ML-r2SCAN with hybrid band edges predicts that a Hf$_{0.7}$Ga$_{0.3}$O$_{1.85}$ gate dielectric on silicon (remark: a learned potential made the glass; this method failed a lab check) has an electron tunneling barrier of 1.2 eV.
ML-r2SCAN+rVV10 with HSE06 band edges predicts that a titanium (10$\bar{1}$1) contact to single-layer molybdenum ditelluride (remark: this method failed a lab check) has a Schottky barrier height for electrons of 0.7 eV.